InxGa1−xAs (x = 0.1875)/InxAl1−xAs (x = 0.875) heterojunction, coherently strained to (001)-oriented GaAs by ML-HSE06+SOC (remark: this method failed a lab check) → electron barrier from the first layer into the second -0.22 eV
La3Ru deposited on a-HfO2 by ML-DFT (r2SCAN) (remark: a learned potential made the glass; this method failed a lab check) → effective work function 3.29 eV
Ti0.41Nb0.3Ba0.29O1.86 glass by ML-r²SCAN+rVV10 (remark: a learned potential made the glass) → density 4.62 g/cm³
CsO8Te3Y in R-3, Zr-on-Y substitution (Zr_Y), Δμ at the growth limit of lowest defect ΔH_f by ML-r²SCAN with HSE06 band edges (remark: further charges may be stable) → formation energy with Fermi level in mid gap 0.31 eV
NbMoSe4 in bilayer form by ML-r²SCAN+rVV10 (remark: this method failed a lab check) → work of separation 0.373 J/m²
LiN11Ti3Zr8 (210) in Pm-3m by ML-DFT (r2SCAN) → work function 2.83 eV
AgInMg3S5 in P1, In-on-Mg antisite defect (In_Mg) by ML-hybrid DFT (HSE06) (remark: further charges may be stable) → transition level above valence band (+1/0) 2.73 eV
indium(101)/B-terminated ditantalum boride (001) stack by ML-r²SCAN+rVV10 (remark: this method failed a lab check) → work of separation 2.15 J/m²
AsMnPt5 in P4/mmm by ML-DFT (r2SCAN) → bulk modulus 211 GPa
amorphous Ge27In13Se60 by ML-DFT (r2SCAN) (remark: a learned potential made the glass) → static dielectric constant 14.3
CaInPd2 in Fm-3m by ML-r²SCAN, quasi-harmonic to first order → mean linear thermal expansion at 300 K by r2SCAN 22.9 10⁻⁶/K
CaO4Ru2 in Cmcm by ML-DFT (PBEsol) → predicted band gap 0.00 eV
BaCoO5Sr2 in I4/mcm by ML-r²SCAN+U → energy of formation -2.43 eV/atom
Ca4CoGa3S4O24 in P1 by ML-r²SCAN+rVV10 → bulk modulus 76 GPa
C3Te2Y6 in C2/m by ML-DFT (r2SCAN) → bulk modulus 77 GPa
AsRhY in Pnma by ML-r²SCAN+rVV10 → energy of formation -1.27 eV/atom
BaO3Pb2 in Pnma by ML-DFT (r2SCAN) → electronic permittivity by r2SCAN 5.07
Pm-3m SrTiO3(110) on R-3m RbLaO2(10-14) by ML-r²SCAN+rVV10 with HSE06 band edges → valence offset (film less substrate) -1.27 eV
HgxMg1−xSe (x = 0.6875)/InxAl1−xAs (x = 0.1875) heterojunction, coherently strained to (110)-oriented GaSb by ML-HSE06+SOC (remark: this method failed a lab check) → electron barrier from the first layer into the second 0.96 eV
amorphous Ba55Nb34Sr11 oxide by ML-r²SCAN+rVV10 (remark: a learned potential made the glass) → formation energy -3.12 eV/atom
molybdenum(110)/TiO2-terminated strontium titanate (001) stack by ML-r²SCAN+rVV10 with HSE06 band edges → electron barrier 0.12 eV
LaTe on ZnO(10-10) by ML-DFT (r2SCAN) → interface energy -1.88 J/m²
O8Po3Zr in P1, temp. 300 K by ML-DFT (r2SCAN) → isotopically pure lattice thermal conductivity 1.72 W/(m K)
CaNb2O14Si4 in P-1 by ML-DFT (r2SCAN) → energy of formation -3.02 eV/atom
film of rubidium hydride (100) [Fm-3m] on cadmium telluride (100) [F-43m], coincidence cell 2 by ML-r²SCAN+rVV10 (remark: this method failed a lab check) → work of separation 0.62 J/m²
CaLi2NiS3 in P3 by ML-DFT (r2SCAN) → mean electron mass 4.4 m_e
ErGa3 on InGaP2(001) by ML-r²SCAN with HSE06 band edges (remark: this method failed a lab check; 4f levels left out) → electron barrier 0.59 eV
β-(AlxGa1−x)2O3 (x = 0.125)/β-Al0.25In0.5Ga1.25O3 heterojunction, coherently strained to (010)-oriented β-Al0.5Ga1.5O3 by an ML model of a dielectric-dependent hybrid+SOC (remark: this method failed a lab check) → electron barrier from the first layer into the second -0.62 eV
a-Hf2Y2O7/single-layer molybdenum diselenide stack by ML-r²SCAN with hybrid band edges (remark: a learned potential made the glass; this method failed a lab check) → electron barrier 2.65 eV
Au6Ca4PdPtSn8 in P-4m2 by ML-DFT (r2SCAN) → plasma frequency 4.81 eV
ZrRu2–Cd2SeTe(001) interface by ML-DFT (r2SCAN) → interface energy 0.37 J/m²
Zn0.56Sn0.23Ta0.21O1.55 glass by ML-r²SCAN+rVV10 (remark: a learned potential made the glass) → Young's modulus 105 GPa